Calculated results with some random noise added

crystal, symmetry, system, functional, remark, "binding energy (neutral defects, energy cost of separating the pair) [eV]"
zinc-blende InP, F-43m, (Se_P–O_P) defect complex, approximate HSE06, the host may rearrange around O_P–Se_P(0), 0.22
zinc-blende CdTe, F-43m, (V_Te–In_Cd) defect complex, approximate HSE06, -, 0.24